Neural-network predictions for known or invented materials (not calculations):

Cr3Se8Sn in R-3m was studied in ML-r2SCAN+rVV10, where its E_coh (SOC) equals 3.54 eV atom⁻¹. Dy4Sc3BiSe12 in P21/m was studied in ML-r2SCAN+rVV10, where its E_coh (SOC) equals 4.99 eV atom⁻¹. Ti2ZnCu2B2Rh3 in R-3m was studied in ML-r2SCAN, where its E_coh (SOC) equals 5.16 eV atom⁻¹. Within ML-r2SCAN, Ge3Hf3Mg6NbNi3Pd12 in P4mm is found to have an E_coh (SOC) of 4.52 eV atom⁻¹. Within ML-r2SCAN, Cs3PtH5 in P4/mbm is found to have an E_coh (SOC) of 2.54 eV atom⁻¹. Al4Ga2IrPd4Sr2 in I4/mmm was studied in ML-r2SCAN, where its E_coh (SOC) equals 4.34 eV atom⁻¹. Ag8AlCu2 in C2/m was studied in ML-r2SCAN, where its E_coh (SOC) equals 3.16 eV atom⁻¹. Within ML-r2SCAN, La2PdZn3Ge2 in P3m1 is found to have an E_coh (SOC) of 3.65 eV atom⁻¹. AlAuBaMg2 in I4mm was studied in ML-r2SCAN, where its E_coh (SOC) equals 2.88 eV atom⁻¹. Ge4C2O in C2/m was studied in ML-r2SCAN, where its E_coh (SOC) equals 4.84 eV atom⁻¹. Within ML-r2SCAN, HfN2Sc3Sn2 in P3m1 is found to have an E_coh (SOC) of 5.58 eV atom⁻¹. BaIrO6Rh in P312 was studied in ML-r2SCAN, where its E_coh (SOC) equals 4.82 eV atom⁻¹. Ag2In4La2PdPt in P4/nmm was studied in ML-r2SCAN, where its E_coh (SOC) equals 3.78 eV atom⁻¹. Within ML-r2SCAN, Mg2O8Pb3 in C2 is found to have an E_coh (SOC) of 3.93 eV atom⁻¹. BFeKO5 in P4/mmm was studied in ML-r2SCAN, where its E_coh (SOC) equals 4.82 eV atom⁻¹. Within ML-r2SCAN, Ti3VSn2B3RuRh in I4mm is found to have an E_coh (SOC) of 5.60 eV atom⁻¹. Ba2Pd5Pt5 in Pmmm was studied in ML-r2SCAN, where its E_coh (SOC) equals 4.72 eV atom⁻¹. Within ML-r2SCAN, InIr5Ti4 in P4/mmm is found to have an E_coh (SOC) of 6.07 eV atom⁻¹. Within ML-r2SCAN, Cu10Hg3Sn5Te20Zn2 in C2 is found to have an E_coh (SOC) of 2.71 eV atom⁻¹. Within ML-r2SCAN, Ge2Pd5Sb in I4/mmm is found to have an E_coh (SOC) of 4.15 eV atom⁻¹. Ca5Pb3Pd in P63/mcm was studied in ML-r2SCAN, where its E_coh (SOC) equals 2.92 eV atom⁻¹. Within ML-r2SCAN+rVV10, Br5ClCs2Zr in I4mm is found to have an E_coh (SOC) of 3.70 eV atom⁻¹. Within ML-r2SCAN, Pd8In2As in P4/mmm is found to have an E_coh (SOC) of 4.18 eV atom⁻¹. AlMg3Ru12 in P4/mmm was studied in ML-r2SCAN, where its E_coh (SOC) equals 5.04 eV atom⁻¹.